{"formula": "Mg2Ni2TeS3", "sg": "C2, no. 5", "xc": "ML-r2SCAN+rVV10", "effective hole mass [m_e]": 1.53}